Machine-learning estimates, not calculations

ML-predicted r2SCAN+rVV10 gives trigonal Ta2N(0001) with a trigonal Ta2C(0001) overlayer a work of separation (WoS) of 6.5 J m⁻².
ML-predicted r2SCAN+rVV10 predicts that Pnma BaBr2(100) on Fm-3m KBr(100) has a work of separation (WoS) of 0.24 J m⁻².
ML-predicted r2SCAN+rVV10 predicts that tetragonal BaSrTi2O6(110) [perovskite (100)] with a tetragonal BaO2(001) overlayer has a work of separation (WoS) of 1.88 J m⁻².
ML-predicted r2SCAN+rVV10 predicts that cubic LaPt2(110) with a cubic Pd3Sn(100) overlayer has a work of separation (WoS) of 3.13 J m⁻².
ML-predicted r2SCAN+rVV10 gives rhombohedral RbIO3(11-20) with a tetragonal CdSnAs2(101) overlayer a work of separation (WoS) of 0.39 J m⁻².
ML-predicted r2SCAN+rVV10 gives tetragonal NbRu(101) with a cubic NdCd(100) overlayer a work of separation (WoS) of 3.04 J m⁻².
ML-predicted r2SCAN+rVV10 predicts that tetragonal WSi2(110) with a tetragonal V3B2(110) overlayer has a work of separation (WoS) of 4.92 J m⁻².
ML-predicted r2SCAN+rVV10 gives Pm-3m YAg(111) on P63/mcm Y5Ge3(0001) a work of separation (WoS) of 2.42 J m⁻².
ML-predicted r2SCAN+rVV10 predicts that cubic KMgF3(100) with a tetragonal LaCuOS(102) overlayer has a work of separation (WoS) of 0.92 J m⁻².
ML-predicted r2SCAN+rVV10 predicts that CuPd(110) on top of NbO(110) (remark: this method has passed no lab check, and failed one on pairs that react) has an interfacial cleavage energy of 3.09 J m⁻².
ML-predicted r2SCAN+rVV10 gives rhombohedral AgInO2(11-20) with a monoclinic PbTi3O7(001) overlayer a work of separation (WoS) of 1.05 J m⁻².
ML-predicted r2SCAN+rVV10 predicts that K(110) on top of SnO2-terminated BaSnO3(001) (remark: this method failed a lab check: a work of adhesion's change between two substrates) has an interfacial cleavage energy of 1.71 J m⁻².
ML-predicted r2SCAN+rVV10 gives cubic SrHg(111) with a hexagonal MoC(10-10) overlayer a work of separation (WoS) of 2.03 J m⁻².
ML-predicted r2SCAN+rVV10 gives I-42d CuGaS2(110) on P21/m PbTi3O7(100) a work of separation (WoS) of 0.8 J m⁻².
ML-predicted r2SCAN+rVV10 gives hexagonal MgB2(10-11) with a tetragonal Pa(110) overlayer a work of separation (WoS) of 3.37 J m⁻².
ML-predicted r2SCAN+rVV10 predicts that cubic Pd(100) with a tetragonal TiAl3(001) overlayer has a work of separation (WoS) of 5.86 J m⁻².
ML-predicted r2SCAN+rVV10 gives hexagonal Sr(0001) with a cubic TmMg(100) overlayer a work of separation (WoS) of 1.42 J m⁻².
ML-predicted r2SCAN+rVV10 gives orthorhombic SrH2(100) with an orthorhombic Li2PdO2(001) overlayer a work of separation (WoS) of 0.95 J m⁻².
ML-predicted r2SCAN+rVV10 gives cubic ScNi2(111) with a cubic HfIr3(111) overlayer a work of separation (WoS) of 4.81 J m⁻².
ML-predicted r2SCAN+rVV10 predicts that cubic TiRu(110) with a cubic Nb(100) overlayer has a work of separation (WoS) of 4.1 J m⁻².
ML-predicted r2SCAN+rVV10 gives cubic Ge(100) with a monoclinic MoO2(010) overlayer (remark: this method failed a lab check: work of separation) a work of separation (WoS) of 1.33 J m⁻².
ML-predicted r2SCAN+rVV10 predicts that cubic Co2MnSn(100) with a tetragonal TaRu(110) overlayer has a work of separation (WoS) of 4.95 J m⁻².
ML-predicted r2SCAN+rVV10 predicts that cubic NaBr(100) with an orthorhombic RuAs2(101) overlayer has a work of separation (WoS) of 0.34 J m⁻².
ML-predicted r2SCAN+rVV10 predicts that trigonal CaI2(0001) with a hexagonal Si3N4(10-10) overlayer has a work of separation (WoS) of 0.25 J m⁻².